Estimated by a model fitted to DFT

{"formula": "wurtzite GaN", "sg": "P63mc", "case": "Ba on Ga's site next to interstitial N", "xc": "surrogate HSE06", "complex binding energy ((Ba_{Ga}–N_{i})^{2-} formed from Ba_{Ga}^{1-} + N_{i}^{1-}, energy released on pairing) [eV]": -0.26}
{"formula": "sapphire (alumina)", "case": "La_{Al}–Te_{O} pair", "xc": "estimated HSE06", "complex binding energy (E_F at midgap, energy released on pairing) [eV]": 0.57}
{"formula": "monoclinic HfO2", "sg": "P21/c", "case": "Nb on Hf's site next to Zr on Hf's site", "xc": "ML-HSE06", "complex binding energy ((Nb_{Hf}–Zr_{Hf})^{0} formed from Nb_{Hf}^{0} + Zr_{Hf}^{0}, energy released on pairing) [eV]": 0}
{"formula": "diamond-cubic Ge", "sg": "Fd-3m", "case": "N on Ge's site next to vanadium (V, which isn't a vacancy) on Ge's site", "xc": "ML-HSE06", "complex binding energy ((N_{Ge}–vanadium_{Ge})^{1-} formed from N_{Ge}^{0} + vanadium_{Ge}^{1-}, energy released on pairing) [eV]": 1.22}
{"formula": "h-BN", "sg": "P63/mmc", "case": "Nb on B's site next to interstitial N", "xc": "surrogate HSE06", "complex binding energy ((Nb_{B}–N_{i})^{2-} formed from Nb_{B}^{0} + N_{i}^{2-}, energy released on pairing) [eV]": 3.49}
{"formula": "aluminum nitride", "case": "C_{N}–Cr_{i} pair", "xc": "ML-estimated HSE06", "complex binding energy (neutral pair from neutral constituents, energy released on pairing) [eV]": 3.54}
{"formula": "zinc oxide", "case": "Ta_{Zn}–Cl_{i} pair", "xc": "ML-predicted HSE06", "complex binding energy ((Ta_{Zn}–Cl_{i})^{4+} formed from Ta_{Zn}^{3+} + Cl_{i}^{1+}, energy released on pairing) [eV]": -1.33}
{"formula": "zinc telluride", "case": "As_{Te}–Cl_{Te} pair", "xc": "ML-HSE06", "complex binding energy (neutral pair from neutral constituents, energy released on pairing) [eV]": 2.59}
{"formula": "rhombohedral LaAlO3", "sg": "R-3c", "case": "Si on Al's site next to Zn on Al's site", "xc": "ML-predicted HSE06", "complex binding energy (neutral pair from neutral constituents, energy released on pairing) [eV]": 4.98}
{"formula": "gallium arsenide", "case": "Sn_{Ga}–Y_{Ga} pair", "xc": "ML-predicted HSE06", "complex binding energy (neutral pair from neutral constituents, energy released on pairing) [eV]": -0.01}
{"formula": "antiferrodistortive strontium titanate", "case": "Ag_{Ti}–W_{Ti} pair", "xc": "ML-HSE06", "complex binding energy ((Ag_{Ti}–W_{Ti})^{3+} formed from Ag_{Ti}^{1+} + W_{Ti}^{2+}, energy released on pairing) [eV]": -0.02}
{"formula": "monoclinic ZrO2", "sg": "P21/c", "case": "Ba on Zr's site next to Cl on O's site", "xc": "ML-predicted HSE06", "complex binding energy ((Ba_{Zr}–Cl_{O})^{3+} formed from Ba_{Zr}^{0} + Cl_{O}^{3+}, energy released on pairing) [eV]": 1.27}
{"formula": "ordered Hf0.5Zr0.5O2", "sg": "Pc", "case": "O_{Zr}–O_{i} pair, alloy in an ordered configuration", "xc": "ML-predicted HSE06", "complex binding energy ((O_{Zr}–O_{i})^{7-} formed from O_{Zr}^{5-} + O_{i}^{2-}, energy released on pairing) [eV]": 0.17}
{"formula": "cubic boron arsenide", "case": "As_{B}–S_{As} pair", "xc": "ML-estimated HSE06", "complex binding energy ((As_{B}–S_{As})^{1-} formed from As_{B}^{0} + S_{As}^{1-}, energy released on pairing) [eV]": 1.58}
{"formula": "cubic scandium oxide", "sg": "Ia-3", "case": "In_{Sc}–Mg_{Sc} pair", "xc": "ML-predicted HSE06", "complex binding energy ((In_{Sc}–Mg_{Sc})^{1+} formed from In_{Sc}^{0} + Mg_{Sc}^{1+}, energy released on pairing) [eV]": 0.18}
{"formula": "alpha-quartz SiO2", "sg": "P3221", "case": "C on Si's site next to Ga on O's site", "xc": "surrogate HSE06", "complex binding energy (E_F at the VBM, energy released on pairing) [eV]": 2.66}
{"formula": "diamond (carbon)", "case": "O_{C}–Ni_{i} pair", "xc": "estimated HSE06", "complex binding energy ((O_{C}–Ni_{i})^{2-} formed from O_{C}^{1-} + Ni_{i}^{1-}, energy released on pairing) [eV]": 3.14}
{"formula": "β-silicon nitride", "case": "Sr_{Si}–Y_{Si} pair", "xc": "ML-estimated HSE06", "complex binding energy ((Sr_{Si}–Y_{Si})^{0} formed from Sr_{Si}^{0} + Y_{Si}^{0}, energy released on pairing) [eV]": 1.23}
{"formula": "rutile germanium dioxide", "sg": "P42/mnm", "case": "La_{Ge}–Cr_{i} pair", "xc": "surrogate HSE06", "complex binding energy ((La_{Ge}–Cr_{i})^{2+} formed from La_{Ge}^{1-} + Cr_{i}^{3+}, energy released on pairing) [eV]": 1.66}
{"formula": "bixbyite indium oxide", "case": "Y_{In}–Co_{i} pair", "xc": "ML-estimated HSE06", "complex binding energy ((Y_{In}–Co_{i})^{1+} formed from Y_{In}^{0} + Co_{i}^{1+}, energy released on pairing) [eV]": 0.07}
{"formula": "β-silicon carbide", "case": "Sc_{C}–Na_{i} pair", "xc": "ML-HSE06", "complex binding energy ((Sc_{C}–Na_{i})^{1+} formed from Sc_{C}^{0} + Na_{i}^{1+}, energy released on pairing) [eV]": 0.71}
{"formula": "magnesium oxide", "case": "Al_{Mg}–P_{Mg} pair", "xc": "estimated HSE06", "complex binding energy ((Al_{Mg}–P_{Mg})^{0} formed from Al_{Mg}^{1+} + P_{Mg}^{1-}, energy released on pairing) [eV]": 0.79}
{"formula": "beta-gallium oxide", "case": "F_{O}–Nb_{Ga} pair", "xc": "estimated HSE06", "complex binding energy ((F_{O}–Nb_{Ga})^{1+} formed from F_{O}^{1+} + Nb_{Ga}^{0}, energy released on pairing) [eV]": 0.02}
{"formula": "2H-tungsten diselenide", "case": "Ca_{W}–Ge_{W} pair", "xc": "surrogate HSE06", "complex binding energy ((Ca_{W}–Ge_{W})^{2-} formed from Ca_{W}^{1-} + Ge_{W}^{1-}, energy released on pairing) [eV]": 0.33}
{"formula": "hexagonal lanthanum oxide", "case": "C_{La}–In_{La} pair", "xc": "estimated HSE06", "complex binding energy (neutral pair from neutral constituents, energy released on pairing) [eV]": 0.6}
{"formula": "silicon", "case": "Ge_{Si}–V_{Si} pair", "xc": "ML-estimated HSE06", "complex binding energy ((Ge_{Si}–V_{Si})^{0} formed from Ge_{Si}^{0} + V_{Si}^{0}, energy released on pairing) [eV]": 0.43}
{"formula": "rutile tin dioxide", "sg": "P42/mnm", "case": "C_{O}–Ti_{Sn} pair", "xc": "surrogate HSE06", "complex binding energy (neutral pair from neutral constituents, energy released on pairing) [eV]": 0.48}
{"formula": "hafnium silicate", "sg": "I41/amd", "case": "Cd_{Si}–Mo_{Si} pair", "xc": "ML-HSE06", "complex binding energy ((Cd_{Si}–Mo_{Si})^{2-} formed from Cd_{Si}^{2-} + Mo_{Si}^{0}, energy released on pairing) [eV]": 0.14}
{"formula": "romarchite (tin monoxide)", "case": "W_{Sn}–Y_{Sn} pair", "xc": "ML-estimated HSE06", "complex binding energy ((W_{Sn}–Y_{Sn})^{2+} formed from W_{Sn}^{1+} + Y_{Sn}^{1+}, energy released on pairing) [eV]": -0.12}
{"formula": "CuAu-I ordered InGaAs2", "sg": "P-4m2", "case": "Ca on Ga's site next to Ta on Ga's site, an ordered alloy", "xc": "surrogate HSE06", "complex binding energy ((Ca_{Ga}–Ta_{Ga})^{1+} formed from Ca_{Ga}^{1-} + Ta_{Ga}^{2+}, energy released on pairing) [eV]": 0.54}
{"formula": "cubic Y2O3", "sg": "Ia-3", "case": "S on O's site next to interstitial O", "xc": "ML-predicted HSE06", "complex binding energy ((S_{O}–O_{i})^{0} formed from S_{O}^{0} + O_{i}^{0}, energy released on pairing) [eV]": 2.36}
{"formula": "zircon-type ZrSiO4", "case": "Be_{Si}–In_{Si} pair", "xc": "ML-estimated HSE06", "complex binding energy (neutral pair from neutral constituents, energy released on pairing) [eV]": 1.18}